{"compound": "Cu3MoO3(10-3) surface", "space_group": "P21/m", "method": "ML-r2SCAN", "work function φ [eV]": 4.6}
{"compound": "Ti7CrSn7Pt14Rh2", "space_group": "Fm-3m", "method": "ML-PBEsol", "G [GPa]": 36}
{"compound": "SiO2-Y2O3-TiO2-Ta2O5 glass (molar ratio 68.7:16.9:10.8:3.6)", "method": "ML-r2SCAN", "remark": "a learned potential made the glass", "E_form [eV/atom]": -3.2}
{"compound": "CaH6Sr2", "space_group": "Pnma", "method": "ML-r2SCAN", "electron effective mass [m0]": 0.9}
{"compound": "CuPZr4", "space_group": "P4/mcc", "system": "single Cu ↔ Zr site swap, charge: 0", "method": "ML-r2SCAN", "site-exchange energy for two neighboring atoms [eV]": 2.2}
{"compound": "Li2Ca5O5", "space_group": "Amm2", "method": "ML-r2SCAN", "bulk modulus [GPa]": 88}
{"compound": "In3Y2Zn", "space_group": "P3m1", "method": "ML-r²SCAN, from the Fermi surface", "⟨ħω_p⟩ [eV]": 3.0}
{"compound": "MgO-Y2O3-SiO2-Ta2O5 glass (molar ratio 45.1:17.7:32.9:4.3)", "method": "an ML model of a learned potential", "ρ_mass [g/cm3]": 4.1}
{"compound": "Cu88W12 glass", "method": "ML-r²SCAN+rVV10", "remark": "a learned potential made the glass", "mass density ρm [g/cm3]": 10.4}
{"compound": "Ta2Co/Si (110) interface", "method": "ML-r2SCAN", "interfacial energy γ [J m-2]": 0.3}
{"compound": "amorphous As oxide", "method": "ML-HSE06", "remark": "a learned potential made the glass", "estimated band gap (tail states included) [eV]": 4.3}
{"compound": "TiIrSb", "space_group": "F-43m", "system": "(110) surface", "method": "an ML model of the study of adsorption in HSE06 (starting from r²SCAN's structures)", "adsorption energy E_ads of S at the HSE06 level [eV]": -2.2}
{"compound": "Ca2FeSe3", "space_group": "Cc", "system": "point defect Fe(Ca), growth conditions most conducive to defect formation", "method": "ML-r²SCAN+rVV10 with HSE06 band edges", "remark": "further charges may be stable", "defect formation energy at mid-gap [eV]": 0.7}
{"compound": "NbPt2Ru", "space_group": "P4/mmm", "method": "ML-r2SCAN", "bulk modulus [GPa]": 288}
{"compound": "L12 TmIn3 (110) contact on cubic AlP (100)", "method": "ML-r²SCAN+rVV10 with HSE06 band edges", "remark": "this method failed a lab check; 4f levels left out", "electron Schottky barrier [eV]": 0.7}
{"compound": "CuGa2 on BP(001)", "method": "ML-r²SCAN with HSE06 band edges", "remark": "this method failed a lab check", "electron Schottky barrier [eV]": 1.1}